Si0.66Al0.34O1.264N0.377 glass; ML-r²SCAN (remark: a learned potential made the glass); formation energy per atom (ΔEf): -2.47 eV atom⁻¹